However they are worded, all statements below give machine-learned estimates of the named method's results, not calculations or measurements. Some random noise has been added.

We report the ML-estimated HSE06 pairing energy (isolated neutral defects minus neutral pair, positive if bound) for a defect pair in SiGe, ordered as zinc blende (the real alloy is random) with a single Ru atom replacing Ge next to Ba at a site normally held by Ge as 1.0 eV.
In the case of Ge with substitutional H on the Ge site sitting right next to the Pt_i defect, the pair binding strength (energy by which the neutral pair lies below its separate neutral constituents) from ML-estimated HSE06 is 3.1 eV.
Entry for SiGe (F-43m) containing one Be atom in place of a host Ge atom and substitutional As on the Si site as nearest neighbours (remark: all defects neutral): ML-estimated HSE06 pairwise binding energy = 1.97 eV.
For a defect pair in Si (Fd-3m) with a substitutional W atom next to Nb on the Si sublattice, the pairing energy (isolated neutral defects minus neutral pair, positive if bound) expected from ML-estimated HSE06 is about 2.85 eV.
What does ML-estimated HSE06 give for the pair binding strength (energy by which the neutral pair lies below its separate neutral constituents) of Pt substituting for Ge immediately neighbouring an extra Na atom between lattice sites in SiGe? about 1.4 eV.
Property: association energy (energy released on pairing, with all species neutral); system: the first-neighbour pair formed by Sb on the Ge sublattice and the Re_Ge substitutional defect in SiGe (F-43m); ML-estimated HSE06 value: about 1.31 eV.
The ML-estimated HSE06 prediction for the binding energy (energy released when two neutral defects form a neutral pair) of a single Nb atom replacing Ge with interstitial C as its nearest neighbour in Ge (Fd-3m) is 2.6 eV.
Within ML-estimated HSE06, the capture energy (drop in energy on adding one neutral interstitial to the neutral cluster) for Si (Fd-3m) containing the Ti interstitial attached to the dopant-decorated vacancy Te3V comes to about 0.8 eV.
For an interstitial Zn atom added to a cluster of four Se substituted next to a vacancy in Ge (remark: all defects neutral), the interstitial-to-cluster binding energy expected from ML-estimated HSE06 is about 1.7 eV.
At the ML-estimated HSE06 level, the interstitial trapping energy (energy before capture minus energy after, neutral charge states throughout) for a single Cl interstitial bound to a vacancy decorated with four Be on adjacent substitutional sites in silicon is 6.0 eV.
[ML-estimated HSE06] The total vacancy-dopant binding energy for a vacancy decorated with two Al and two Zn on adjacent substitutional sites in silicon (remark: all defects neutral) is about 5.5 eV.
